Learned estimates of DFT results for possibly hypothetical materials (not calculations).

With ML-r²SCAN, we obtain for As$_{2}$CaPd$_{5}$Y in P4/mmm an imaginary dielectric function ε$_{2}$ (interband only) at 0.5 eV of 35.5.